Estimated by a model fitted to DFT

According to ML-estimated HSE06, Ca on the Si site paired with the Si vacancy in quartz (SiO2) (P3221) (remark: shallow levels aren't counted) has a ε(+2/+1) measured down from the conduction band edge of 7.38 eV.
At the ML-HSE06 level, a complex of molybdenum in place of one zirconium atom and a vacant zirconium site in monoclinic ZrO2 (remark: shallow levels aren't counted) shows a transition level below conduction band (-2/-3) of 1.51 eV.
According to estimated HSE06, a vacancy of O next to interstitial Fe in cubic In2O3 (remark: shallow levels aren't counted) has a +3/+2 level below the conduction band minimum of 1.09 eV.
According to ML-estimated HSE06, the Sn_Al-Ta_Al pair in alpha-Al2O3 (R-3c) (remark: shallow levels aren't counted) has a transition level below conduction band (0/-1) of 1.69 eV.
At the ML-estimated HSE06 level, interstitial Na and Fe at an interstitial site side by side in wurtzite ZnO (remark: shallow levels aren't counted) shows a +2/+1 thermodynamic level below the CBM of 0.5 eV.
At the ML-HSE06 level, the first-neighbour pair formed by the F_i defect and one Ca atom in place of a host Hf atom in HfO2 (Pca21) (remark: shallow levels aren't counted) shows a -1/-3 thermodynamic level below the CBM of 4.22 eV.
According to ML-estimated HSE06, the 1NN complex of one Ca atom in place of a host Y atom with substitutional Ti on the Y site in bixbyite Y2O3 (remark: shallow levels aren't counted) has a -1/-2 transition level relative to the CBM (downward) of 0.39 eV.
According to estimated HSE06, Ge on Ga's site next to Nb on Ga's site in wurtzite GaN (remark: shallow levels aren't counted) has a transition level below conduction band (+2/+1) of 0.97 eV.
According to ML-predicted HSE06, lanthanum on the hafnium site paired with a missing hafnium atom in HfSiO4 (I41/amd) (remark: shallow levels aren't counted) has a +1/0 thermodynamic level below the CBM of 6.51 eV.
At the ML-HSE06 level, the Ti_Ga-Ga_i complex in β-Ga2O3 (C2/m) (remark: shallow levels aren't counted) shows a charge transition level (+3/+1) below the conduction band minimum of 0.55 eV.